Values estimated by a neural network for possibly hypothetical materials

| Formula | Space group | Case | Theory | Remark | Result |
|---|---|---|---|---|---|
| Mo(110) [Im$\bar{3}$m] deposited on RbSmO$_{2}$(10$\bar{1}$4) [R$\bar{3}$m], lattice match 3 | - | - | ML-r2SCAN+rVV10 with HSE06 band edges | this method failed a lab check; 4f levels left out | n-type Schottky barrier 1.4 eV |
| Ta impurity in Al at T = 550 K | - | - | ML-r2SCAN | - | Gibbs free energy of grain boundary segregation -0.3 eV |
| RbHoSe$_{2}$(10$\bar{1}$4) [R$\bar{3}$m] covered by TiO$_{2}$(100) [P4$_{2}$/mnm] | - | - | ML-r2SCAN+rVV10 with HSE06 band edges | 4f levels left out | VBM of TiO$_{2}$ relative to RbHoSe$_{2}$ -2.6 eV |
| Cs3Rb9LiCu3O12 | Imm2, #44 | - | ML-HSE06 | without LO-TO splitting | highest-frequency Γ mode without LO–TO splitting 785 1/cm |
| AlYSr$_{2}$Te$_{5}$ | Cmc2$_{1}$ | temp. 300 K | ML-r2SCAN | - | isotopically pure κ$_{ph}$ 1.1 W/m-K |
| Sr3LaH9 | Cm | neutral La vacancy, La-rich | ML-r2SCAN | - | energy of formation 5.5 eV |
| Sr3Ag4Pt2 | C2/m | - | ML-r2SCAN | - | shear modulus 22 GPa |
| (201) Ni$_{5}$Co$_{10}$Sc$_{3}$Sb$_{6}$ surface | Cmmm | - | ML-r2SCAN | - | work function φ 4.2 eV |
| amorphous Si93Ba7 oxide | - | - | ML-r2SCAN+rVV10 | a learned potential made the glass | energy of formation -3.0 eV atom⁻¹ |
| LiNaGe | P$\bar{3}$m1 | - | ML-r2SCAN | - | average linear thermal expansion coefficient at room temperature 32 ×10⁻⁶ K⁻¹ |
| amorphous In0.8Tm0.2O1.8 on 4H-SiC | - | - | ML-r2SCAN with hybrid band edges | a learned potential made the glass; this method failed a lab check; 4f levels left out | electron tunneling barrier -1.8 eV |
| KVGa6Sn3F30 | P-3m1 | - | ML-r2SCAN | - | electron effective mass m* 37 mₑ |
| Fr3Ca2I2Cl5 | I4/mmm | - | ML-r2SCAN+rVV10 | - | hole mass 4 mₑ |
| film of Pt$_{3}$Sn(111) on La$_{2}$SiO$_{5}$($\bar{1}$01) | - | - | ML-r2SCAN+rVV10 with HSE06 band edges | - | n-type Schottky barrier 3.5 eV |
| LiMgPO4 | P21 | - | ML-r2SCAN | without LO-TO splitting | highest-frequency Γ mode without LO–TO splitting 1131 1/cm |
| SrRu2Al2B | P4/mmm | Al and B on each other's sites, charge: 0 | ML-r2SCAN | - | ΔE for site exchange of a nearby atom pair 2.6 eV |
| film of Sn(100) on SrF$_{2}$(111) | - | - | ML-r2SCAN+rVV10 with HSE06 band edges | - | n-type Schottky barrier 3.6 eV |
| Lu$_{2}$WO$_{6}$(100) [P2/c] covered by Ge$_{2}$ON$_{2}$(100) [Cmc2$_{1}$] | - | - | ML-r2SCAN+rVV10 | this method failed a lab check | ideal work of separation 2.3 J/m² |
| Ca$_{3}$As$_{4}$ | Fdd2 | silicon incorporated on the arsenic sublattice (SiAs), optimal growth conditions for forming the defect | ML-r2SCAN+rVV10 with HSE06 band edges | further charges may be stable | E$_{form}$ (E$_{F}$ at midgap) 1.5 eV |
| (112) Os$_{3}$NbTa$_{4}$ surface | Pmmm | - | ML-r2SCAN | - | surface energy σ 2.7 J/m² |
| Ni(001) on SnO(001) (litharge structure) | - | - | ML-r2SCAN+rVV10 with HSE06 band edges | - | n-type Schottky barrier -0.1 eV |
| film of Ni(001) on ZrSi(210) | - | - | ML-r2SCAN+rVV10 | this method failed a lab check | ideal work of separation 4.1 J/m² |
| Fd-3m Si(110) on Fm-3m SrF2(110) | - | - | ML-r2SCAN+rVV10 with HSE06 band edges | - | VBM of Si relative to SrF$_{2}$ 6.1 eV |
| Ir$_{8}$Ni$_{2}$Fe$_{15}$Hf | P1 | - | ML-r2SCAN | - | ΔE$_{f}$ -0.2 eV atom⁻¹ |
| Mo$_{2}$FeK$_{3}$O$_{9}$ | Cmcm | carriers: electrons | ML-HSE06 with spin-orbit coupling where it matters, over all directions | - | electron effective mass m* 7 mₑ |
| In$_{4}$Zn$_{2}$Mg$_{2}$Se$_{3}$S$_{5}$ | R3m | - | ML-r2SCAN | - | electron effective mass m* 0.26 mₑ |
| amorphous Bi72Pb28 oxide | - | - | ML-r2SCAN | a learned potential made the glass | static dielectric constant ε$_{0}$ 23 |
| melt-quenched amorphous S$_{35}$Te$_{33}$Sb$_{18}$As$_{14}$ | - | - | ML-r2SCAN+rVV10 | a learned potential made the glass | energy of formation 0.0 eV atom⁻¹ |
| In$_{0.25}$Al$_{0.1875}$Ga$_{0.5625}$As/In$_{x}$Al$_{1-x}$As (x = 0.8125) interface, (110) orientation, at the in-plane lattice constant of InP | - | - | ML-HSE06+SOC | this method failed a lab check | VBM of In$_{0.25}$Al$_{0.1875}$Ga$_{0.5625}$As relative to In$_{0.8125}$Al$_{0.1875}$As -0.1 eV |
| VIr$_{3}$/O-terminated diamond(111) | - | - | ML-r2SCAN | - | energy per unit interface area -2.0 J/m² |
| (110) ScGd$_{3}$O$_{6}$ surface | Ia$\bar{3}$ | - | ML-r2SCAN | - | surface energy σ 1.1 J/m² |
| melt-quenched amorphous Se$_{69}$As$_{16}$Si$_{11}$Zr$_{4}$ | - | - | ML-r2SCAN with HSE06's shift | a learned potential made the glass; this method failed a lab check | estimated Tauc band gap 1.7 eV |